Machine-learning estimates, not calculations

We ran ML-predicted r2SCAN+rVV10 on a LaCd (100) [Pm-3m]/TaN (11-20) [P-62m] junction and found that its work of separation is 3.14 J/m². We ran ML-predicted r2SCAN+rVV10 on a Mn₂Au (103) [I4/mmm]/Os (10-10) [P6₃/mmc] junction and found that its work of separation is 4.2 J/m². When a Ti₃AlC₂ (0001) [P6₃/mmc]/BaTe (100) [Fm-3m] junction is calculated with ML-predicted r2SCAN+rVV10 (remark: this method failed a lab check: work of separation), the work of separation is 1.31 J/m². When a BaAg₅ (10-10) [P6/mmm]/Ni₃N (10-11) [P6₃22] junction is calculated with ML-predicted r2SCAN+rVV10, the work of separation is 2.77 J/m². We ran ML-predicted r2SCAN+rVV10 on a PtSn₂ (110) [Fm-3m]/CaZrO₃ (001) [Pnma] junction (remark: this method failed a lab check: work of separation) and found that its work of separation is 0.7 J/m². We ran ML-predicted r2SCAN+rVV10 on the CuAu (101)/Zr-terminated SrZrO₃ (101) interface (remark: this method failed a lab check: a work of adhesion's change between two substrates) and found that its work of separation is 0.95 J/m². We ran ML-predicted r2SCAN+rVV10 on a Mn₅Ge₃ (10-10) [P6₃/mcm]/BaS₃ (001) [P-42₁m] junction (remark: this method failed a lab check: work of separation) and found that its work of separation is 1.47 J/m². When Fm-3m Cs2PtCl6(111) on F-43m GaN(111)A is calculated with ML-predicted r2SCAN+rVV10, the work of separation is 0.45 J/m². We ran ML-predicted r2SCAN+rVV10 on a NbGe₂ (10-11) [P6₂22]/NaNO₃ (10-14) [R-3c] junction (remark: this method failed a lab check: work of separation) and found that its work of separation is 0.64 J/m². When a TaN (10-10) [P-62m]/Pd₃P₂S₈ (0001) [P-3m1] junction is calculated with ML-predicted r2SCAN+rVV10 (remark: this method failed a lab check: work of separation), the work of separation is 1.74 J/m². We ran ML-predicted r2SCAN+rVV10 on a XeF₃ (10-1) [P2₁/c]/BaSe₃ (100) [P-42₁m] junction and found that its work of separation is 1.49 J/m². We ran ML-predicted r2SCAN+rVV10 on P63/m Nb3Se4(11-20) on P4/nmm Ba2OTe(001) (remark: this method failed a lab check: work of separation) and found that its work of separation is 0.37 J/m². When a MoS₂ (0001) [R3m]/MgO₂H₂ (0001) [P-3m1] junction is calculated with ML-predicted r2SCAN+rVV10, the work of separation is 0.33 J/m². When a MoB₂ (10-11) [R-3m]/Ag₂O (110) [Pn-3m] junction is calculated with ML-predicted r2SCAN+rVV10 (remark: this method failed a lab check: work of separation), the work of separation is 3.38 J/m². When a Mo₂GaC (0001) [P6₃/mmc]/Pd₇Se₄ (110) [P2₁2₁2] junction is calculated with ML-predicted r2SCAN+rVV10, the work of separation is 3.62 J/m². We ran ML-predicted r2SCAN+rVV10 on the Fe (110)/V-terminated V₂AlC (0001) interface (remark: this method has passed no lab check, and failed one on pairs that react) and found that its work of separation is 5.37 J/m². We ran ML-predicted r2SCAN+rVV10 on an AlPO₄ (0001) [P3₁21]/RbLaSe₂ (10-14) [R-3m] junction and found that its work of separation is 1.24 J/m². We ran ML-predicted r2SCAN+rVV10 on a Mo₅Ge₃ (110) [I4/mcm]/Sr₃GeO (100) [Pnma] junction (remark: this method failed a lab check: work of separation) and found that its work of separation is 1.46 J/m². We ran ML-predicted r2SCAN+rVV10 on a VNi₃ (001) [I4/mmm]/SrRuO₃ (010) [Pnma] junction and found that its work of separation is 4.81 J/m². We ran ML-predicted r2SCAN+rVV10 on a Nb₅Si₃ (110) [I4/mcm]/Mo₂C (111) [Pbcn] junction and found that its work of separation is 4.37 J/m². We ran ML-predicted r2SCAN+rVV10 on a Nb₃Al₂C (110) [P4₁32]/Na (110) [Im-3m] junction and found that its work of separation is 1.37 J/m². When a PtSi (101) [Pnma]/Tc (10-10) [P6₃/mmc] junction is calculated with ML-predicted r2SCAN+rVV10, the work of separation is 3.78 J/m². We ran ML-predicted r2SCAN+rVV10 on a FeNi₃ (110) [Pm-3m]/Ti (10-10) [P6₃/mmc] junction and found that its work of separation is 5.33 J/m². We ran ML-predicted r2SCAN+rVV10 on the Rh (111)/MgF₂ (100) interface (remark: this method failed a lab check: a work of adhesion's change between two substrates) and found that its work of separation is 0.45 J/m². When a GaF₃ (10-14) [R-3c]/K₂SnCl₆ (110) [Fm-3m] junction is calculated with ML-predicted r2SCAN+rVV10, the work of separation is 0.6 J/m². We ran ML-predicted r2SCAN+rVV10 on an Ir (100) [Fm-3m]/Rb₂S₃ (110) [Cmc2₁] junction (remark: this method failed a lab check: work of separation) and found that its work of separation is 1.65 J/m². We ran ML-predicted r2SCAN+rVV10 on the La (001)/Pd-terminated PdCoO₂ (0001) interface (remark: this method has passed no lab check, and failed one on pairs that react) and found that its work of separation is 4.42 J/m². When a ZrTe (11-20) [P-6m2]/K₂PdCl₆ (111) [Fm-3m] junction is calculated with ML-predicted r2SCAN+rVV10 (remark: this method failed a lab check: work of separation), the work of separation is 1.8 J/m². When a Ti (10-11) [P6₃/mmc]/Bi (0001) [R-3m] junction is calculated with ML-predicted r2SCAN+rVV10, the work of separation is 2.06 J/m². When a CuAl (001) [C2/m]/HoRh (110) [Pm-3m] junction is calculated with ML-predicted r2SCAN+rVV10, the work of separation is 2.94 J/m². We ran ML-predicted r2SCAN+rVV10 on a Zr (10-10) [P6₃/mmc]/RbO (011) [Immm] junction (remark: this method failed a lab check: work of separation) and found that its work of separation is 0.72 J/m². We ran ML-predicted r2SCAN+rVV10 on the Re (0001)/Nb₂O₅ (111) interface (remark: this method failed a lab check: a work of adhesion's change between two substrates) and found that its work of separation is 1.61 J/m².